Learned estimates of DFT results for possibly hypothetical materials

ML-r²SCAN run on Sr2MgGa3Sb4 in P-4m2 finished: formation energy with SOC = -0.53 eV/atom
ML-r²SCAN run on Ca3NiZn8 in R3m finished: formation energy with SOC = -0.22 eV/atom